ML estimates for possibly hypothetical materials (not simulated directly):

| compound | space group | functional | −ε_1/ε_2 at 633 nm |
|---|---|---|---|
| tetragonal GaCu | P4/nmm | ML-r²SCAN+rVV10 | 0.54 |
| cubic Dy6Cu16Al7 | Fm-3m | ML-r²SCAN | 0.56 |
| Ti6Mn3Ga2Mo5 | P63mc | ML-r²SCAN | 0.05 |
| tetragonal Sr3CoZn2 | P4/mmm | ML-r²SCAN | 0.45 |
| monoclinic Sr6CaAl3Ge10 | C2/m | ML-r²SCAN | 0.01 |
| hexagonal Zr6CrP2 | P-62m | ML-r²SCAN | 0.12 |
| monoclinic Ba7Mg7Ag5Sn9Pd8 | Pm | ML-r²SCAN | 0.13 |
| tetragonal SrHfPd2 | P4/mmm | ML-r²SCAN | 0.39 |
| orthorhombic La3Cu3In | Cmcm | ML-r²SCAN | 0.49 |
| BaLaAgPt7 | Pmm2 | ML-r²SCAN | 0.18 |
| rhombohedral Ba2SiZn2 | R-3m | ML-r²SCAN | 0.06 |
| triclinic Mg5PdAl4 | P1 | ML-r²SCAN | 1.02 |
| YMo2N3 | Ibca | ML-r²SCAN | 0.02 |
| Ni8ZnP2 | P-1 | ML-r²SCAN | 0.27 |
| rhombohedral AlZn6Cu4Pt11 | R-3m | ML-r²SCAN | 0.41 |
| Zn12Bi | I4/mmm | ML-r²SCAN | 1.49 |
| cubic CaYHf6N8 | Fm-3m | ML-r²SCAN | 4.90 |
| orthorhombic Ca2Pd7Zr4 | Pmn21 | ML-r²SCAN | 0.07 |
| Ca6La5Zn4Sn4Pd2 | Pmn21 | ML-r²SCAN | 0.06 |
| monoclinic Zr3Zn4Ga2 | C2/m | ML-r²SCAN | 0.02 |
| Mo3Ru | Cmcm | ML-r²SCAN | 0.08 |
| rhombohedral Pb2Mg7Se | R3m | ML-r²SCAN+rVV10 | 0.04 |
| tetragonal Ti2V2Co | I4/mmm | ML-r²SCAN | 0.07 |
| trigonal ScRh3Ge2 | P-3 | ML-r²SCAN | 0.00 |
| tetragonal YCu4Al2 | I4/mmm | ML-r²SCAN | 0.16 |
| hexagonal Y3MnNi2In3 | P-62m | ML-r²SCAN | 0.04 |
| orthorhombic Cr15Cu12NiPt2 | Pnma | ML-r²SCAN | 0.06 |
| tetragonal In2Pb | I4/mmm | ML-r²SCAN | 1.61 |
| tetragonal Sr4YGa5 | P4/mmm | ML-r²SCAN | 0.55 |
| cubic Y2Sr6Fe | Fm-3m | ML-r²SCAN | 0.65 |
| L12 Co3Pt | - | ML-r²SCAN | 0.39 |
| monoclinic Zn4Ta25O40 | P2/m | ML-r²SCAN | 0.00 |